Predictions of a model fitted to DFT (not first-principles results):

ML-r2SCAN with HSE06 band edges run on Nb3Au on GaP(001) (remark: this method failed a lab check) finished: electron barrier height = 1.10 eV
ML-r2SCAN+rVV10 run on (001) tetragonal TlBaScTeO₆ surface in P4/nmm finished: E_surf = 0.80 J/m²
ML-r2SCAN with HSE06 band edges run on ZnO(0001) contacted by Ag₃Sb (remark: this method failed a lab check) finished: electron barrier height = -0.24 eV
ML-OFR2 run on hexagonal Mg₁₄MnZn in P-6m2 finished: ΔEf = 0.07 eV per atom
ML-DFT-HSE06 run on amorphous Ta82Mg9Si5Sc4 oxide (remark: a learned potential made the glass) finished: estimated band gap Eg including band-tail states = 4.63 eV
ML-r2SCAN+rVV10 with HSE06 band edges run on trigonal CsPbSb in P3m1, Sb interstitial, in the growth that favours it most (remark: further charges may be stable) finished: formation energy for EF in the middle of the band gap = 1.51 eV
ML-r2SCAN on a learned potential's paths run on orthorhombic MnSi in Cmcm, Si vacancy hopping, path: the easiest finished: activation barrier for hopping = 0.51 eV
ML-DFT-r2SCAN run on Hf6Ge2Mn in P-62m finished: intraband plasma frequency = 2.69 eV